Surrogate-model predictions

Q: What does ML-predicted r²SCAN give for diffusion of interstitial indium in rutile tin(IV) oxide (charge state +1)?
A: The migration barrier is 0.78 eV.

Q: What does surrogate r²SCAN give for diffusion of interstitial hafnium in zinc telluride (charge state +4)?
A: The migration barrier is 1.58 eV.

Task: estimate the surrogate HSE06 result for diffusion of interstitial tin in 3C-carborundum (charge state +1).
Answer: migration barrier 2.95 eV

Task: estimate the surrogate r²SCAN result for diffusion of interstitial gold in germanium (charge state +1).
Answer: migration barrier 0.19 eV

Q: What does ML-predicted r²SCAN give for vacancy-mediated manganese diffusion on the silicon sublattice in elemental silicon (charge state 0)?
A: The migration barrier is 1.38 eV.

Task: estimate the ML-predicted r²SCAN result for Cr migration by the interstitial mechanism in In2O3 [Ia-3] (bixbyite, charge +4).
Answer: migration barrier 1.5 eV

Q: What does ML-r²SCAN give for As migration by the vacancy mechanism in Al2O3 [R-3c] (corundum, on O's site, paired with a vacancy of O, charge +1)?
A: The migration barrier is 2.89 eV.

Task: estimate the ML-predicted r²SCAN result for diffusion of interstitial arsenic in zircon-type ZrSiO4 (charge state +1).
Answer: migration barrier 0.69 eV

Q: What does ML-predicted r²SCAN give for diffusion of interstitial platinum in zinc-blende boron monoarsenide (charge state 0)?
A: The migration barrier is 1.21 eV.

Task: estimate the surrogate HSE06 result for vacancy-mediated tantalum diffusion on the gallium sublattice in gallium mononitride (charge state -3).
Answer: migration barrier 2.6 eV

Q: What does ML-HSE06 give for diffusion of interstitial carbon in gallium monoarsenide (charge state +2)?
A: The migration barrier is 1.06 eV.

Task: estimate the ML-r²SCAN result for Se migration by the interstitial mechanism in GeO2 [P42/mnm] (rutile, charge +2).
Answer: migration barrier 1.17 eV

Task: estimate the estimated r²SCAN result for diffusion of interstitial fluorine in bulk 2H-moly disulfide (charge state +1).
Answer: migration barrier 1.41 eV

Q: What does ML-predicted r²SCAN give for vacancy-mediated iodine diffusion on the titanium sublattice in C54 titanium disilicide?
A: The migration barrier is 4.02 eV.

Q: What does ML-estimated r²SCAN give for diffusion of interstitial iodine in ordered crystalline indium gallium zinc oxide (charge state +1)?
A: The migration barrier is 0.85 eV.

Task: estimate the surrogate HSE06 result for Ge migration by the interstitial mechanism in ZnSe [F-43m] (zinc-blende, charge 0).
Answer: migration barrier 0.68 eV